compound  symmetry  case  theory  remark  result
Rb3Np3CdS10  Pnma  -  ML-r2SCAN  -  bulk modulus 36.3 GPa
SmCu2Ge2  I4/mmm  (114) surface  ML-PBEsol  -  surface energy 1.35 J/m2
Cd2Zn2TeS3  P1  -  ML-r2SCAN  -  estimated band gap 1.65 eV
Sc2SePt3 (111)  P4/mmm  -  ML-PBEsol  -  work function 4.14 eV
a-SiO2-WO3-ZrO2 (18 mol% WO3 and 11 mol% ZrO2, balance SiO2)  -  -  ML-r2SCAN  a learned potential made the glass  static dielectric constant 5.51
LaNiGeSi2  I4mm  -  ML-r2SCAN  -  shear modulus 66 GPa
Na5AmO6  C2/m  -  ML-r2SCAN  -  electronic permittivity 3.54
MoNiGe8  P-31c  Mo/Ni site exchange, charge: 0  ML-r2SCAN  -  energy to exchange two nearby atoms 2.09 eV
a-Si0.71Ca0.19B0.1OxNy (N/(N+O) = 0.51)  -  -  ML-r2SCAN with HSE06's shift  a learned potential made the glass; this method failed a lab check  estimated Tauc gap 5.07 eV
Ca5Au2/aluminum nitride (0001)  -  -  ML-r2SCAN with HSE06 band edges  this method failed a lab check  electron barrier 2.26 eV
BaMgVF6  P-31c  -  ML-r2SCAN+U  -  hole mass 41 m_e
amorphous Ge16Si15Ga10Se59  -  -  ML-r2SCAN+D3  a learned potential made the glass  formation energy -0.35 eV/atom
rubidium sulfide (110)/bismuth niobate (100) heterojunction  -  -  ML-r2SCAN+rVV10 with HSE06 band edges  -  valence offset (film less substrate) 1.54 eV
a-Si0.8Nb0.2O2.1  -  -  ML-r2SCAN with HSE06's shift  a learned potential made the glass; this method failed a lab check  estimated Tauc gap 5.01 eV
Sr2Cd2GaGe3  P63/m  -  ML-r2SCAN  -  shear modulus 29.8 GPa
monolayer BiOI on VTe2  -  -  ML-r2SCAN+rVV10 with HSE06 band edges  this method failed a lab check  electron barrier 0.05 eV